Within ML-r2SCAN, Al2GaAg2 (P-3m1, No. 164) is found to have a reflectivity at 550 nm of 81.1 %.
YbRhSn (P-62m) was studied in ML-r2SCAN, where its reflectivity at 550 nm equals 50.1 %.
Within ML-r2SCAN, ordered Al0.75In0.25Pd3Au2 (Immm, No. 71) is found to have a reflectivity at 550 nm of 58.6 %.
Within ML-r2SCAN, Pt3Pd4NiGaAl (P4mm, No. 99) is found to have a reflectivity at 550 nm of 62.9 %.
LaNi5Al7 (Imm2) was studied in ML-r2SCAN, where its reflectivity at 550 nm equals 49.2 %.
TaTiGeN (P-3m1, No. 164) was studied in ML-r2SCAN, where its reflectivity at 550 nm equals 54.1 %.
Within ML-r2SCAN, CuFe21Al3Lu7 (P4/mmm, No. 123) is found to have a reflectivity at 550 nm of 54.9 %.
W3OsIn2Zn2Tb8 (F-43m, No. 216) was studied in ML-r2SCAN, where its reflectivity at 550 nm equals 51.3 %.